Approximate values from a learned model for known or invented materials (not calculations).

interface of SrSnO3 with BaZrxSn1−xO3 (x = 0.75) (substrate: La0.5Y0.5ScO3(001)) / an ML model of a dielectric-dependent hybrid+SOC (remark: this method failed a lab check) / VBO (SrSnO3 relative to BaZr0.75Sn0.25O3) -0.2 eV